Sc6VIr5 (space group Cmmm) by ML-r2SCAN -> plasma energy ħω_p 2.72 eV
Pm-3m ScPt (111) deposited on Fm-3m SrCl2 (111) by ML-r²SCAN+rVV10 with HSE06 band edges (remark: this method failed a lab check) -> Schottky barrier Φ_n 2.16 eV
Ba2Si3Te6 (space group C2/m), (010) surface by ML-r²SCAN+rVV10 -> E_vac − E_VBM 4.84 eV
MgS0.4375Se0.375Te0.1875/In0.125Al0.875As0.9375Sb0.0625 on In0.75Al0.25As(001) by ML-HSE06 + SOC (remark: this method failed a lab check) -> ΔE_v (MgS0.4375Se0.375Te0.1875 relative to In0.125Al0.875As0.9375Sb0.0625) -1.27 eV
amorphous Al79Mg17Si4 oxide by ML-r2SCAN (remark: a learned potential made the glass) -> formation energy per atom -3.07 eV/atom
Ga0.0625In0.9375As/GaAs interface, (001) orientation, at the in-plane lattice constant of GaP0.75Sb0.25 by ML-HSE06 + SOC (remark: this method failed a lab check) -> ΔE_v (In0.9375Ga0.0625As relative to GaAs) 0.35 eV
Nb (110) on a MoB (112) substrate by ML-r²SCAN+rVV10 (remark: this method failed a lab check) -> W_sep 4.79 J m-2
ScNi2Ga deposited on BAs (001) by ML-r2SCAN -> interfacial energy 0.29 J m-2
RbInWO4BrCl (space group C2/m), temperature: 300 by ML-r2SCAN -> average LTC at 300 K excluding isotope scattering, from r2SCAN Boltzmann transport calculations 0.60 W/mK
Au2Ni2Al3 (space group C2/m) by ML-r2SCAN -> plasma energy ħω_p 5.68 eV
RbInP2S7 (space group C2) by ML-r²SCAN+rVV10 -> shear modulus 10.5 GPa
Ca3GaN3 (space group P-62c), Ca on the Ga site, at the chemical potential limit most favorable to the defect by ML-r²SCAN with HSE06 band edges (remark: further charges may be stable) -> E_form (E_F at midgap) 2.91 eV